| formula | space group | method | remark | result |
|---|---|---|---|---|
| Ba4LaCu6Ag2S21 | R3m | ML-r2SCAN+rVV10 | - | estimated energy band gap 0.00 eV |
| Ti3Cr2NbB6 | C2/m, No. 12 | ML-r2SCAN meta-GGA | - | modulus of rigidity 212 GPa |
| In (101) on top of B-ended ReB2 (0001) | - | ML-r2SCAN+rVV10 | this method failed a lab check | ideal work of separation (W_sep) 1.14 J/m2 |
| Ru11RhSi24 (11-2) surface | C2, No. 5 | ML-r2SCAN meta-GGA | - | surface energy 1.65 J/m2 |
| SnS2O7 | Pnna | ML-r2SCAN+rVV10 | - | enthalpy of formation -1.40 eV atom⁻¹ |
| MnFe4Ge3 | Pm, No. 6 | ML-r2SCAN meta-GGA | - | enthalpy of formation -0.01 eV atom⁻¹ |
| amorphous Al17B56P27 | - | ML-r2SCAN meta-GGA | a learned potential made the glass | mass per unit volume 3.77 g cm⁻³ |
| Fm-3m HfC(100) on P-6m2 WC(10-11) | - | ML-r2SCAN+rVV10 | this method failed a lab check | separation work 3.77 J/m2 |